# Neural-network predictions for real and hypothetical materials (not simulated directly)

[ML-r2SCAN meta-GGA] GaY4SeS2 in P2/m: plasma frequency = 3.49 eV
[ML-r2SCAN+rVV10 with HSE06 band edges] Au(111) deposited on LaGaO3(120) (orthorhombic perovskite structure): electron barrier height = 2.99 eV
[ML-r2SCAN meta-GGA] La6Rb2B10O25 in C2/m (remark: without LO-TO splitting): highest optical phonon frequency at Γ = 1452 cm^-1
[ML-r2SCAN meta-GGA] Pt14Cd3MnMgTh15 in P312: predicted bandgap energy = 0.00 eV
[ML-r2SCAN meta-GGA] ZnLi2GeS4 in Pmn21, Li–Zn antisite pair, charge: 0: total energy change on exchanging the positions of two nearby atoms = 0.50 eV
[ML-r2SCAN meta-GGA] InHgMg in P-62m: electron-phonon resistivity at 300 K = 18.7 μΩ·cm
[ML-r2SCAN meta-GGA] NaGeB6 in Cmcm, Ge–B antisite pair, charge: 0: total energy change on exchanging the positions of two nearby atoms = 3.23 eV
[ML-HSE06 hybrid DFT] CsHSi2O5 in Pnma: predicted bandgap energy = 6.64 eV